Estimated by a model fitted to DFT

{"compound": "ZrMo2(110) [Fd-3m] on top of gadolinium aluminate (100) [Pnma]", "method": "estimated r2SCAN+rVV10", "remark": "this method failed a lab check: work of separation", "work of separation [J/m²]": 2.46}
{"compound": "pentatungsten trisilicide (101) (W5Si3 type)–tin(100) interface", "method": "estimated r2SCAN+rVV10", "remark": "this method has passed no lab check, and failed one on pairs that react", "work of separation [J/m²]": 2.12}
{"compound": "Pnma PtSi(011) on P-421c Pd4S(100)", "method": "estimated r2SCAN+rVV10", "work of separation [J/m²]": 3.69}
{"compound": "silica(001) [I-42d] on top of ruthenium diantimonide (101) [Pnnm]", "method": "estimated r2SCAN+rVV10", "work of separation [J/m²]": 1.46}
{"compound": "Fd-3m HfMo2(100) on Pm-3m NbIr3(100)", "method": "estimated r2SCAN+rVV10", "work of separation [J/m²]": 6.01}
{"compound": "Nb3Si2(111) [P4/mbm] on top of bismuth telluride (0001) [R-3m]", "method": "estimated r2SCAN+rVV10", "remark": "this method failed a lab check: work of separation", "work of separation [J/m²]": 1.9}
{"compound": "Im-3m W(100) on Cmcm Hf3AlN(010)", "method": "estimated r2SCAN+rVV10", "work of separation [J/m²]": 5.18}
{"compound": "titanium monosilicide (001) [Pnma] on top of tantalum(110) [Im-3m]", "method": "estimated r2SCAN+rVV10", "work of separation [J/m²]": 3.83}
{"compound": "HoTl(110) [Pm-3m] on top of VIr3(111) [Pm-3m]", "method": "estimated r2SCAN+rVV10", "work of separation [J/m²]": 3.55}
{"compound": "MgAg(100) [Pm-3m] on top of Zr9S2(001) [I4_1/amd]", "method": "estimated r2SCAN+rVV10", "work of separation [J/m²]": 2.74}
{"compound": "Pnma Ni2Si(001) on I4/mmm TiGa3(112)", "method": "estimated r2SCAN+rVV10", "work of separation [J/m²]": 3.19}
{"compound": "thorium monophosphide (100) [Fm-3m] on top of diplatinum silicide (101) [I4/mmm]", "method": "estimated r2SCAN+rVV10", "work of separation [J/m²]": 2.33}
{"compound": "osmium(10-11) [P6_3/mmc] on top of Pt3Si(10-1) [C2/m]", "method": "estimated r2SCAN+rVV10", "work of separation [J/m²]": 4.31}
{"compound": "Ga2AsP(100) [P-4m2] [zincblende (110)] on top of gallium phosphide (110) [F-43m]", "method": "estimated r2SCAN+rVV10", "work of separation [J/m²]": 2.11}
{"compound": "dimolybdenum nitride (001) [I4_1/amd] on top of NbIr3(110) [Pm-3m]", "method": "estimated r2SCAN+rVV10", "work of separation [J/m²]": 4.21}
{"compound": "B-terminated niobium diboride (0001) (aluminium diboride type)–nickel(001) interface", "method": "estimated r2SCAN+rVV10", "remark": "this method has passed no lab check, and failed one on pairs that react", "work of separation [J/m²]": 4.96}
{"compound": "P6/mmm NbAu2(10-10) on I4/mcm CsN3(110)", "method": "estimated r2SCAN+rVV10", "remark": "this method failed a lab check: work of separation", "work of separation [J/m²]": 0.37}
{"compound": "P63/mmc NiSb(10-10) on Pnma NiGe(101)", "method": "estimated r2SCAN+rVV10", "work of separation [J/m²]": 1.77}
{"compound": "TmAu(111) [Pm-3m] on top of aluminum carbide (0001) [R-3m]", "method": "estimated r2SCAN+rVV10", "remark": "this method failed a lab check: work of separation", "work of separation [J/m²]": 1.63}
{"compound": "I-42d AgAlTe2(110) on Cmcm BaZnOS(110)", "method": "estimated r2SCAN+rVV10", "work of separation [J/m²]": 0.99}
{"compound": "I4/mmm Pt2Si(100) on Fd-3m Ge(110)", "method": "estimated r2SCAN+rVV10", "remark": "this method failed a lab check: work of separation", "work of separation [J/m²]": 2.39}
{"compound": "Fm-3m ThN(100) on Imm2 Cu2SnTe3(121)", "method": "estimated r2SCAN+rVV10", "work of separation [J/m²]": 1.61}
{"compound": "lithium gallate (100) (β-NaFeO2 type)–palladium(001) interface", "method": "estimated r2SCAN+rVV10", "remark": "this method failed a lab check: a work of adhesion's change between two substrates", "work of separation [J/m²]": 1.81}
{"compound": "titanium diboride (10-12) [P6/mmm] on top of scandium monoselenide (100) [Fm-3m]", "method": "estimated r2SCAN+rVV10", "work of separation [J/m²]": 2.05}
{"compound": "beryllium selenide (110) [F-43m] on top of magnesium fluoride (110) [P4_2/mnm]", "method": "estimated r2SCAN+rVV10", "work of separation [J/m²]": 0.41}
{"compound": "Si3Ge(210) [P-4m2] [diamond structure (310)] on top of calcium sulfide (100) [Fm-3m]", "method": "estimated r2SCAN+rVV10", "work of separation [J/m²]": 0.65}
{"compound": "titanium disilicide (010) (C54 structure)–barium(110) interface", "method": "estimated r2SCAN+rVV10", "remark": "this method has passed no lab check, and failed one on pairs that react", "work of separation [J/m²]": 1.99}
{"compound": "calcium(111) [Fm-3m] on top of Ba3Nb2O8(0001) [R-3m]", "method": "estimated r2SCAN+rVV10", "remark": "this method failed a lab check: work of separation", "work of separation [J/m²]": 0.62}
{"compound": "LaZn(111) [Pm-3m] on top of beryllium oxide (10-10) [P6_3mc]", "method": "estimated r2SCAN+rVV10", "remark": "this method failed a lab check: work of separation", "work of separation [J/m²]": 1.22}
{"compound": "indium oxyfluoride (011) [Fddd] on top of lithium iodide (111) [Fm-3m]", "method": "estimated r2SCAN+rVV10", "work of separation [J/m²]": 0.62}
{"compound": "molybdenum dioxide (100) [P4_2/mnm] on top of Pd3Sn(111) [Pm-3m]", "method": "estimated r2SCAN+rVV10", "work of separation [J/m²]": 1.1}
{"compound": "Ca(001) on ZrO2(100) (polar orthorhombic hafnia structure)", "method": "estimated r2SCAN+rVV10", "remark": "this method failed a lab check: a work of adhesion's change between two substrates", "work of separation [J/m²]": 1.51}